# Predictions of a model fitted to DFT

Within ML-HSE, Ca2BiAt (space group P63/mmc) is found to have an estimated band gap of 1.38 eV.
K6U2Mo4O21 (space group P-1) was studied in ML-HSE, where its estimated band gap equals 4.18 eV.
Within ML-HSE, Pr2TeS2 (space group Pnma) (remark: 4f levels left out) is found to have an estimated band gap of 0.80 eV.
NaCa2YCl8 (space group P2/m) was studied in ML-HSE, where its estimated band gap equals 6.08 eV.